Fe2Mn2O7 (C2/c); ML-r2SCAN+U; volume per atom: 10.9 Å³ per atom